However they are worded, all statements below give machine-learned estimates of the named method's results, not calculations or measurements. Some random noise has been added.

ML-r2SCAN relaxed film-substrate work of separation for the Cr(110)/Y2O3(110) (bixbyite structure) interface after the addition of 2.5e14 atoms/cm² of N (remark: not checked against measurements): 1.1 J/m2.
Estimated separation energy per unit area (after relaxation, impurity kept on the side that minimizes the energy) for the V(110)-on-spinel-type MgAl2O4(001) interface carrying an amount of Mg equivalent to 1/4 ML (remark: not checked against measurements) (ML-r2SCAN): 0.9 J/m2.
Method: ML-r2SCAN; property: work of separation (relaxed separated slabs minus the joined interface, per unit area, with the impurity on its preferred side); structure: RuAl(110) on rock salt-type NaCl(110) with O at 13.7 atoms per nm² where the two meet (remark: not checked against measurements); value: 0.5 J/m².
For the Ru(0001)-on-C54-type TiSi2(010) interface carrying 8.6 atoms of C per square nanometre (remark: this method has passed no lab check, and failed one on pairs that react), we find the ML-r2SCAN+rVV10 relaxed separation work to be 4.39 J/m².
Turning to Al(001) in contact with MgB2(10-11) (aluminium diboride structure) across an interface containing 10.4 atoms/nm² of O (remark: not checked against measurements), the ML-r2SCAN relaxed work of adhesion amounts to about 1.1 J/m².
Modelling Ag(111) bonded to NiSi2(111) (fluorite structure) with Cl at a dose of 1.2e15 cm^-2 in between (remark: not checked against measurements) with ML-r2SCAN, one finds that the relaxed adhesion energy (work per area to split the interface, minimized over which surface keeps the impurity) is 1.3 J/m².
For the separation energy per unit area (after relaxation, impurity kept on the side that minimizes the energy) for ZrO2(101) (tetragonal zirconia structure) coated with Ag(001), with an amount of B equivalent to 1/4 ML at the boundary (remark: not checked against measurements), the ML-r2SCAN value is 0.32 J/m².
With exchange and correlation described by ML-r2SCAN, the interfacial work of separation for Nb(110) on rock salt-type HfN(110) with Cr at an areal density of 13.9 nm^-2 between them (remark: not checked against measurements) is 4.75 J/m2.
For a system consisting of Pd(111) deposited over O at a coverage of 1/2 ML on Al-ended LiAlO2(101) (γ-LiAlO2 structure) (remark: not checked against measurements), the ML-r2SCAN relaxed separation work is 0.9 J/m2.
For the interface between Cu(111) and B-ended aluminium diboride-type ZrB2(0001) containing 3.3 atoms of O per square nanometre (remark: not checked against measurements), the work of adhesion (energy per area to part the interface into relaxed surfaces, leaving the impurity where the energy is lower) expected from ML-r2SCAN is 2.3 J/m².
The ML-r2SCAN+rVV10 prediction for the work of separation (relaxed, with the impurity staying on whichever surface gives the lower energy) of the Cu(111)/anti-anatase-type Mo2N(001) interface with a sheet density of 3.7e14 F atoms per cm² (remark: this method has passed no lab check, and failed one on pairs that react) is 1.49 J/m2.
